# Learned estimates of DFT results for known or invented materials (not first-principles results)

- Ca7Sn2C57 in Cm: ML-DFT-r2SCAN maximum plasma energy ħω_p 3.67 eV
- aluminum monoselenide (AlSe) in No. 160, vacancy on the Se sublattice (V_Se), at the chemical potential limit most favorable to the defect: ML-r²SCAN+rVV10 with HSE06 band edges (remark: further charges may be stable) E_form at the VBM (q = -1) 3.44 eV
- H6 Ta6 Te2 V1 in No. 81: ML-r²SCAN+rVV10 resistivity–mean free path product (ρλ) 33.0 ×10⁻¹⁶ Ω m²
- F2 Fe2 Ge1 O4 in No. 62, absolute temperature 300 K: ML-DFT-r2SCAN phonon thermal conductivity (κ_ph) 9.6 W m-1 K-1
- As3 C4 Ti6 in No. 187: ML-DFT-r2SCAN total DOS at the Fermi energy 0.350 per eV per atom
- Ga3 Mg8 Si4 Zn1 in No. 123: ML-DFT-r2SCAN Young modulus 85 GPa
- Al1 Te2 Zr6 in No. 189: ML-DFT-r2SCAN plasmonic quality factor −ε_1/ε_2 at 633 nm 0.19
- Al2 Ba1 Te4 in No. 97: ML-r²SCAN+rVV10 shifted to the HSE06 gap predicted energy difference ΔE (absorption onset minus band gap) 0.872 eV
- OsF3 in P63/mcm: ML-r²SCAN+D3 energy of the lowest non-ferromagnetic order relative to the ferromagnetic state 0 meV per magnetic atom
- NbTiIn5 in P4/mmm: ML-DFT-r2SCAN energy of the lowest-lying plasmon 13.0 eV
- Al2 La3 Mg3 in No. 47: ML-DFT-r2SCAN density of states at the Fermi level 0.73 per eV per atom
- Al2 La1 Pd1 W1 in No. 107: ML-DFT-r2SCAN volume-specific absorption cross-section σ_abs/V of a small sphere in H₂O (400–700 nm) 15.4 μm²/μm³
- Bi2 O13 P4 in No. 15, H in an interstitial position (Hᵢ), at the chemical potential limit most favorable to the defect: ML-r²SCAN with HSE06 band edges (remark: further charges may be stable) E_form at the VBM (q = -1) 5.74 eV
- Eu4 Te3 in No. 166: ML-r²SCAN+rVV10 magnetic moment 2.340 Bohr magnetons per atom
- Ca1 Co4 Ga2 Y2 in No. 12: ML-DFT-r2SCAN magnetisation μ_0M 0.349 T
- Au2 Ga3 Hf1 in No. 115: ML-DFT-r2SCAN CIE L* 80.4
- Ni2OBr2 in P42/nmc: ML-DFT-r2SCAN specific heat at constant volume at 298 K 0.380 J g⁻¹ K⁻¹
- Ca3 Ni4 Sn4 in No. 217: ML-DFT-r2SCAN minimum principal-axis bare plasma energy ħω_p,min 2.67 eV
- C₁₄H₃₂Cl₈Cr₂N₄O₆ in No. 2: ML-r²SCAN+rVV10 CB1–CB2 separation within the CBM spin channel 0.05 eV
- Ag4 Ba1 O24 Sc3 Ta2 V6 in No. 5: ML-DFT-r2SCAN energy of the lowest non-ferromagnetic order relative to the ferromagnetic state 1 meV per magnetic atom
- Ni2 Sn1 U2(210) in No. 127: ML-DFT-r2SCAN isotropic part of the surface stress tensor (positive for tension) 1.20 N/m
- SbMn2 in Cmmm: ML-DFT-r2SCAN magnetic moment 0.001 Bohr magnetons per atom
- Sr2Pt4Ge3Sb in P-4m2: ML-DFT-r2SCAN minimum principal-axis bare plasma energy ħω_p,min 2.30 eV
- yttrium(III) selenide (Y₂Se₃) in No. 9, Y self-interstitial (Yᵢ), at the chemical potential limit most favorable to the defect: ML-r²SCAN with HSE06 band edges (remark: further charges may be stable) E_form at the VBM (q = 0) 2.42 eV
- Ag4 Rh1 Zn3 in No. 166: ML-DFT-r2SCAN lateral contraction ratio ν 0.382
- Fe1 In3 La4 in No. 123: ML-DFT-r2SCAN imaginary dielectric function ε_2 (interband only) at 3 eV 10.4
- SnSbAs in Imm2: ML-r²SCAN+rVV10 density of states at the Fermi level 0.300 per eV per atom
- F4 O4 P1 Sc1 Zr1 in No. 15: ML-DFT-r2SCAN ZPVE 75 meV per atom
- N8 Ti7 in No. 166: ML-DFT-r2SCAN average interband contribution to Im(ε) in the 800–2500 nm range 17.4
- Mo2 Ru1 V1 in No. 123: ML-DFT-r2SCAN C33 449 GPa
- Ca8 O24 Pb1 S3 Zr4 in No. 2: ML-DFT-r2SCAN elastic anisotropy (universal index) 0.40
- Y5ZrAl4 in P4/mmm: ML-DFT-r2SCAN reflectivity (633 nm) 57.8 %